formula; symmetry; functional; average interband dielectric loss factor ε″ over the 800–2500 nm band
cubic AsHfZn4; F-43m; ML-r2SCAN; 43.5
tetragonal Ac2AsP; P4/mmm; ML-r2SCAN; 7.5
trigonal Ag14MgSc5Zn35Zr7; P31m; ML-r2SCAN; 49.0
tetragonal B2CeCu2; I4/mmm; ML-r2SCAN; 39.3
tetragonal InSc4V5; P4/mmm; ML-r2SCAN; 26.7
In5Cu4Au2; P4mm; ML-r2SCAN; 53.6
orthorhombic Cu4In3Sn; Pmm2; ML-r2SCAN; 49.0
Zr3Ta2; P4/mbm; ML-r2SCAN; 55.0
Mg2IrSi2; C2/m; ML-r2SCAN; 25.8
trigonal Ag2Co3Pd; P-3m1; ML-r2SCAN; 37.3
PdFeB3; Pm; ML-r2SCAN; 32.5
Sc4Ir3Al; P4/mmm; ML-r2SCAN; 44.7